In2PtSe4 (I4/m)
functional: ML-r2SCAN+rVV10
conduction-band effective mass: 0.42 m₀